Estimates, from a fitted model

Columns: ML-estimated Debye temperature [kelvins]; ML-estimated total thermal conductivity [W/(m K)]; ML-estimated bulk modulus [gigapascals]
Fe3CdC: 401 11 158
Nd0.15Pr0.85: 150 9 29.4
CuSrP3: 363 2.3 74
Ca0.92Ba0.08Cu1.86P2 (I4/mmm): 342 19 83
SrTiAg2Sb2: 206 1.1 57
CaIn4Pt: 213 37 68
In3Cs7P6: 143 0.9 18.7
Ta0.42Hf0.58 (Im-3m): 154 14 121
SO1.96N0.04: 212 2.5 10.8
NiNd2Ge3: 315 10 90
GdRh2Mo2C: 314 11 199
TiLi0.4Ag7.6S6: 179 0.30 53
PdGa4: 299 30 87
CrAsSe4: 202 2.1 28.9
NiGaCd: 287 42 101
Si2Fe3: 493 4.8 185